These calculated values have been blurred a little, so none is exact

| compound | system | theory | remark | result |
|---|---|---|---|---|
| wurtzite AlN | substitutional Be on the Al site in the first coordination shell of an empty Al lattice site | approximate HSE06 | Be_Al–v_Al can rearrange into a lower defect; v_Al can rearrange into a lower defect | binding energy (positive if they attract) (Be_Al(-1) + v_Al(-1) → Be_Al–v_Al(-2)) -0.15 eV |
| hexagonal La2O3 | Ar_i, q = 0 | approximate r2SCAN | - | migration energy (within the (0 0 1) plane) 1.19 eV |
| silicon | one Pt atom in place of a host Si atom in the first coordination shell of substitutional N on the Si site | approximate HSE06 | - | binding energy, neutral complex from neutral partners 1.57 eV |
| sinoite (Si2N2O) | vacancy of O next to a vacancy of O | approximate HSE06 | - | transition level below conduction band (0/-1) 1.52 eV |
| 3C-SiC | 1NN complex of one O atom in place of a host C atom with the C monovacancy | approximate HSE06 | - | pair binding energy (O_C(+2) + v_C(+2) → O_C–v_C(+4)) -2.04 eV |
| polar orthorhombic HfO2 | substitutional Si on the Hf sublattice beside a N atom occupying an O site | approximate HSE06 | N_O–Si_Hf(-6) may not be converged; some electrons of N_O–Si_Hf(-6) may be the host's own | binding energy (positive if they attract) (Fermi level at the conduction band's bottom) 1.01 eV |
| bixbyite In2O3 | nearest-neighbour configuration of one Al atom in place of a host In atom and substitutional Si on the In site | approximate HSE06 | - | association energy for Al_In(0) + Si_In(+1) → Al_In–Si_In(+1) 0.34 eV |
| wurtzite GaN | substitutional P on the N site adjacent to one Fe atom in place of a host Ga atom | approximate HSE06 | - | +1/0 ionization level above the VBM 0.41 eV |